Surrogate-model predictions

Compound, Symmetry, Case, Functional, Result
quartz (silicon dioxide), #154, Cᵢ–F_O, surrogate HSE, "complex binding energy (Fermi energy at the conduction band edge, positive if bound) -0.02 eV"
beta-Ga2O3, C2/m, Hf on Ga's site next to Si on Ga's site, ML-predicted HSE, "complex binding energy (Fermi energy at the conduction band edge, positive if bound) -0.28 eV"
monoclinic zirconium oxide, #14, Re_Zr–Cu_Zr, surrogate HSE, "complex binding energy (Fermi energy at mid-gap, positive if bound) 1.43 eV"
α-aluminium oxide, -, Li_Al–Fe_Al, estimated HSE, "complex binding energy (Fe_Al⁰ + Li_Al⁻² -> (Fe_Al–Li_Al)⁻², positive if bound) 0.26 eV"